glassy Al0.6Ti0.35Ge0.05O1.7 by ML-r2SCAN+rVV10 (remark: a learned potential made the glass) -> per-atom formation energy -3.17 eV per atom
glassy Te0.77Sb0.13Ga0.1 by ML-r2SCAN+rVV10 (remark: a learned potential made the glass) -> per-atom formation energy -0.02 eV per atom
amorphous Mo69Ni22Nb9 by ML-r²SCAN (remark: a learned potential made the glass) -> per-atom formation energy 0.23 eV per atom
amorphous Fe oxynitride with 76% N by ML-r2SCAN+rVV10 (remark: a learned potential made the glass) -> per-atom formation energy -0.35 eV per atom
glassy Zr0.54Ti0.25Ta0.21O2.1 by ML-r2SCAN+rVV10 (remark: a learned potential made the glass) -> per-atom formation energy -3.44 eV per atom
amorphous Fe36B55Ta9 by ML-r²SCAN (remark: a learned potential made the glass) -> per-atom formation energy -0.07 eV per atom
amorphous Al83Zr14Ga3 oxide by ML-r2SCAN+rVV10 (remark: a learned potential made the glass) -> per-atom formation energy -3.26 eV per atom
glassy Te0.32S0.31Se0.22Sb0.15 by ML-r2SCAN+rVV10 (remark: a learned potential made the glass) -> per-atom formation energy 0.01 eV per atom
glassy silicon boron oxynitride (Si0.84B0.16O0.289N1.087) by ML-r2SCAN+rVV10 (remark: a learned potential made the glass) -> per-atom formation energy -1.36 eV per atom
amorphous Cu78Nb22 by ML-r²SCAN (remark: a learned potential made the glass) -> per-atom formation energy 0.13 eV per atom
glassy Si0.77P0.13Zr0.1O2.06 by ML-r2SCAN+rVV10 (remark: a learned potential made the glass) -> per-atom formation energy -2.93 eV per atom
glassy Hf0.91Ge0.09Ox by ML-r2SCAN+rVV10 (remark: a learned potential made the glass) -> per-atom formation energy -3.55 eV per atom